Q: What does ML-GW (G0W0 from HSE06) give for In₂Rb₃Sb₃ (Cmcm)?
A: The estimated band-gap energy is 0.83 eV.

Q: What does ML-hybrid DFT (HSE06) give for Cu₃F₈Sn (C222)?
A: The estimated band-gap energy is 0.00 eV.

Task: estimate the ML-DD-RSH-CAM with spin-orbit coupling result for CoGa₃O₆ (P2₁2₁2₁).
Answer: estimated band-gap energy 5.20 eV

Task: estimate the ML-hybrid DFT (HSE06) result for GaLiMgO₅Zn₂ (P2₁).
Answer: estimated band-gap energy 3.87 eV

Q: What does ML-DD-r²SCANH with spin-orbit coupling give for Ba4TeO3 (R3m)?
A: The estimated band-gap energy is 2.73 eV.

Q: What does ML-hybrid DFT (HSE06) give for Zn6Hg3Ru3S2Cl20 (P1)?
A: The estimated band-gap energy is 2.43 eV.

Task: estimate the ML-hybrid DFT (HSE06) result for O₅Ra₃Ti (P4/ncc).
Answer: estimated band-gap energy 4.10 eV

Task: estimate the ML-hybrid DFT (HSE06) result for Ge₁₄H₁₂LaN₂O₄ (P-1).
Answer: estimated band-gap energy 1.39 eV

Task: estimate the ML-hybrid DFT (HSE06) result for C₆H₁₀BF₄N₃O₂ (P2₁).
Answer: estimated band-gap energy 5.70 eV

Q: What does ML-GW (G0W0 from r²SCAN) give for anti-K2NiF4-type Ca₄OP₂?
A: The estimated band-gap energy is 2.64 eV.

Q: What does ML-hybrid DFT (HSE06) give for BaCa₂O₁₂SrZr₄ (P2)?
A: The estimated band-gap energy is 5.22 eV.

Task: estimate the ML-GW (G0W0 from r²SCAN) result for Tl2O3 (P43).
Answer: estimated band-gap energy 0.47 eV